Estimates from a network trained on simulations

Within ML-r²SCAN, amorphous Al34Hf25Y24Ni17 oxide (remark: a learned potential made the glass) is found to have a zero-frequency dielectric constant of 15.0. The (1 1 0) face of NbBe2B in Pmmn was studied in ML-r²SCAN, where its specific surface energy equals 2.84 J m⁻². Within ML-r²SCAN, the (3 1 1) face of V3Zn3C in Fd-3m is found to have a vacuum work function of 4.09 eV. Within ML-r²SCAN on a learned potential's paths, interstitial Li (Li_i) diffusion in Li2ZnS2 in P42/nmc (ion charge: 1, path: the easiest) is found to have a migration energy barrier of 0.38 eV. Within ML-GGA-PBEsol, Mg5In3Ge2Sb5 in P3m1 is found to have an electron-phonon resistivity at 300 K of 88 μΩ cm. Within ML-r²SCAN+rVV10 with HSE06 band edges, F-43m InP(100) on P42/nmc ZrO2(001) is found to have a valence band lineup (InP measured from ZrO2) of 3.76 eV. P6/mmm AlB2(10-12) on P-4m2 InGaSb2(100) [zincblende (110)] was studied in ML-r²SCAN+rVV10 with HSE06 band edges (remark: this method failed a lab check), where its barrier height ΦBn equals -0.05 eV. Cu2S(100) covered by Cu(100) was studied in ML-r²SCAN+rVV10 (remark: this method failed a lab check), where its work of separation W_sep equals 1.81 J m⁻². Within ML-HSE06 with spin–orbit coupling, an AlxGa1−xAs (x = 0.8125)/Al0.125Ga0.875As0.9375Sb0.0625 heterostructure (substrate: GaAs(001)) (remark: this method failed a lab check) is found to have a valence band lineup (Al0.8125Ga0.1875As measured from Al0.125Ga0.875As0.9375Sb0.0625) of -0.53 eV. Within ML-r²SCAN with HSE06 band edges, N substituting for S in La3ZnAlS7 in P63 (in the growth that favours it most) (remark: further charges may be stable) is found to have an energy of defect formation with the Fermi level at the gap centre of 2.25 eV. Within ML-r²SCAN, Ti6FeCo2PI5 in P21/m is found to have a bulk modulus K of 29.7 GPa. Within ML-r²SCAN with HSE06 band edges, Si substituting for In in Ba3In4O9 in R32 (remark: further charges may be stable) is found to have a trap level Et − Ev (0/1-) of 3.39 eV. Within ML-r²SCAN, Sr6Zn23Ga23Ni6 in Fm-3m is found to have an electron-phonon resistivity at 300 K of 32.8 μΩ cm. C2/m NbTe2(20-1) on F-43m SiC(100) was studied in ML-r²SCAN+rVV10 with HSE06 band edges (remark: this method failed a lab check), where its barrier height ΦBn equals 0.21 eV. Within an ML model of a learned potential, amorphous SiAlTaOxNy (Si:Al:Ta = 51:39:10, O:N = 66:34) is found to have a mass density ρm of 3.44 g/cm3. PrPdSi in P21/c was studied in ML-r²SCAN (remark: 4f levels left out), where its predicted energy gap equals 0.00 eV.